# Neural-network predictions

[ML-r2SCAN+rVV10 with HSE06 band edges] cubic BN (100) covered by hexagonal WN (10-12) (remark: this method failed a lab check): n-type barrier height = 3.27 eV
[an ML model of the study of adsorption in HSE06 (starting from r2SCAN's structures)] InRu3PbO10 (space group P321), (11-21) surface: energy of adsorption of CO from the Heyd–Scuseria–Ernzerhof (HSE06) functional = -1.09 eV
[ML-HSE06 + SOC] InGaAs (68.75% In)–In₀.₂₅Al₀.₅Ga₀.₂₅As₀.₉₃₇₅Sb₀.₀₆₂₅ heterointerface, pseudomorphic on In₀.₈₇₅Al₀.₁₂₅As(001) (remark: this method failed a lab check): CBM of In₀.₂₅Al₀.₅Ga₀.₂₅As₀.₉₃₇₅Sb₀.₀₆₂₅ relative to In₀.₆₈₇₅Ga₀.₃₁₂₅As = 0.62 eV
[ML-DFT (r2SCAN)] monoclinic MgCuAu₃ (space group C2/c, No. 15): K_0 = 127 GPa
[ML-DFT (r2SCAN)] tetragonal Mn₂Co₄Ga (space group P4mm, No. 99): ħω_p (r²SCAN) = 4.09 eV
[ML-DFT (r2SCAN)] monoclinic Ru₃Ir₂ (space group C2/m, No. 12): modulus of rigidity = 237 GPa
[ML-DFT (r2SCAN)] orthorhombic Li₂CoSi₄O₁₀ (space group Pbam, No. 55): formation energy = -2.70 eV atom⁻¹
[ML-DFT (r2SCAN)] monoclinic Sr₃LaTh₃Ti₂Cd₉In₆ (001) surface (space group C2/m, No. 12): workfunction = 3.11 eV
[ML-hybrid DFT (HSE06)] tetragonal Ba₃ZnO₄ (space group I4/mcm, No. 140): estimated band gap = 3.55 eV
[ML-DFT (r2SCAN)] hexagonal LiSmSn (space group P6₃mc, No. 186): K_0 = 53 GPa
[ML-DFT (r2SCAN)] orthorhombic La₂Mg₄RhPt (space group Amm2, No. 38): formation energy = -0.61 eV atom⁻¹
[ML-DFT (r2SCAN)] amorphous SiO2/HfO2 with an oxide layer of 75% Ti and 25% Li (remark: a learned potential made the glass; this method failed a lab check; the HfO2 is largely crystalline): threshold voltage shift = -0.415 V
[ML-r2SCAN+rVV10] cubic Y₅Cu₁₀Sb₁₃ (space group Pm-3m, No. 221): formation energy = -0.42 eV atom⁻¹
[ML-r2SCAN+rVV10 with HSE06 band edges] orthorhombic BaSiN₂ (010) with a cubic MgS (100) overlayer: VBM of MgS relative to BaSiN₂ = -2.92 eV
[ML-r2SCAN+U] trigonal Mn₂WO₆ (space group P-31m, No. 162): estimated band gap = 0.33 eV
[ML-DFT (r2SCAN)] orthorhombic CsCaSF (space group Pnma, No. 62): estimated band gap = 3.73 eV